Machine-learning estimates, not calculations

Formula; Space group; System; Theory; Result
4H-SiC; P6_3mc, no. 186; Cl–Bi defect pair (Cl_Si–Bi_Si); ML-predicted hybrid DFT (HSE06); binding energy (positive if they attract) (between neutral defects) 1.25 eV
bixbyite In2O3; -; vacancy–S defect pair (V_O–S_O); ML-predicted hybrid DFT (HSE06); binding energy (positive if they attract) (between neutral defects) 0.46 eV
CuAu-I ordered In0.5Ga0.5As; -; defect pair of an interstitial vanadium atom and a substitutional Cd impurity at the Ga site, ordered alloy phase; ML-predicted hybrid DFT (HSE06); binding energy (positive if they attract) (between neutral defects) 1.2 eV
zinc-blende Si0.5Ge0.5; F-43m, no. 216; O–F defect pair (O_i–F_Ge), ordered alloy phase; ML-predicted hybrid DFT (HSE06); binding energy (positive if they attract) (F_Ge(0) + O_i(0) → F_Ge–O_i(0)) 1.43 eV
cubic BN; F-43m, no. 216; Li–C defect pair (Li_i–C_N); surrogate hybrid DFT (HSE06); binding energy (positive if they attract) (C_N(-1) + Li_i(+1) → C_N–Li_i(0)) 1.26 eV
argutite (GeO2); -; Cl–Y defect pair (Cl_i–Y_Ge); ML-predicted hybrid DFT (HSE06); binding energy (positive if they attract) (between neutral defects) 4.09 eV
diamond cubic Si; Fd-3m; Be on Si's site next to interstitial Fe; surrogate hybrid DFT (HSE06); binding energy (positive if they attract) (between neutral defects) 2.29 eV
alpha-Al2O3; R-3c, no. 167; N–Cd defect pair (N_O–Cd_Al); ML-estimated hybrid DFT (HSE06); binding energy (positive if they attract) (Cd_Al(-1) + N_O(0) → Cd_Al–N_O(-1)) 0.19 eV
2H-WS2; P63/mmc; Si on W's site next to interstitial N; surrogate hybrid DFT (HSE06); binding energy (positive if they attract) (Si_W(-1) + N_i(0) → Si_W–N_i(-1)) 1.65 eV
sinoite (Si2N2O); -; vacancy–Cl defect pair (V_Si–Cl_N); ML-predicted hybrid DFT (HSE06); binding energy (positive if they attract) (between neutral defects) 7.62 eV
orthorhombic HfO2; Pca2_1, no. 29; Ti–Sn defect pair (Ti_Hf–Sn_Hf); surrogate hybrid DFT (HSE06); binding energy (positive if they attract) (Fermi level at the conduction band's bottom) -0.31 eV
HfZrO4; Pc; Ag on Zr's site next to As on O's site, an ordered alloy; ML-estimated hybrid DFT (HSE06); binding energy (positive if they attract) (Ag_Zr(-1) + As_O(+5) → Ag_Zr–As_O(+4)) 3.82 eV
monoclinic ZrO2; P2_1/c, no. 14; Sb–S defect pair (Sb_Zr–S_O); surrogate hybrid DFT (HSE06); binding energy (positive if they attract) (S_O(0) + Sb_Zr(-1) → S_O–Sb_Zr(-1)) 0.45 eV
wurtzite ZnO; P63mc; B on Zn's site next to B on Zn's site; ML-hybrid DFT (HSE06); binding energy (positive if they attract) (Fermi level at the conduction band's bottom) -0.13 eV
cubic Sc2O3; -; Si–Ga defect pair (Si_Sc–Ga_Sc); ML-hybrid DFT (HSE06); binding energy (positive if they attract) (Fermi level at the conduction band's bottom) 0.19 eV
wurtzite GaN; P6_3mc, no. 186; Ta–As defect pair (Ta_Ga–As_N); surrogate hybrid DFT (HSE06); binding energy (positive if they attract) (Fermi level at mid-gap) 0.13 eV
rutile SnO2; P42/mnm; Al on Sn's site next to interstitial F; surrogate hybrid DFT (HSE06); binding energy (positive if they attract) (Al_Sn(0) + F_i(+1) → Al_Sn–F_i(+1)) 0.93 eV
zinc-blende AlAs; F-43m, no. 216; Sb–P defect pair (Sb_Al–P_Al); ML-hybrid DFT (HSE06); binding energy (positive if they attract) (P_Al(+2) + Sb_Al(+2) → P_Al–Sb_Al(+4)) -1.37 eV
diamond (C); -; Cr–B defect pair (Cr_i–B_C); surrogate hybrid DFT (HSE06); binding energy (positive if they attract) (B_C(-1) + Cr_i(+2) → B_C–Cr_i(+1)) 2.95 eV
2H-MoS2; P6_3/mmc, no. 194; vacancy–Ga defect pair (V_Mo–Ga_Mo); surrogate hybrid DFT (HSE06); binding energy (positive if they attract) (Fermi level at mid-gap) 0.61 eV
hexagonal La2O3; P-3m1, no. 164; Fe–Lu defect pair (Fe_i–Lu_La); ML-estimated hybrid DFT (HSE06); binding energy (positive if they attract) (Fermi level at the conduction band's bottom) 0.21 eV
zinc-blende GaAs; F-43m, no. 216; N–F defect pair (N_As–F_As); estimated hybrid DFT (HSE06); binding energy (positive if they attract) (F_As(+2) + N_As(0) → F_As–N_As(+2)) 0.31 eV
wurtzite AlN; P63mc; As on N's site next to C on Al's site; estimated hybrid DFT (HSE06); binding energy (positive if they attract) (As_N(0) + C_Al(-2) → As_N–C_Al(-2)) 2.49 eV
low quartz (SiO2); -; Cu–As defect pair (Cu_i–As_Si); ML-hybrid DFT (HSE06); binding energy (positive if they attract) (between neutral defects) 4.34 eV